Machine-learning estimates, not calculations

formula & theory & work of separation W$_{sep}$ [J m⁻²] \\
\hline
TiO$_2$(112) [I4$_1$/amd]/Bi$_2$Te$_3$(0001) & estimated r2SCAN+rVV10 & 0.23 \\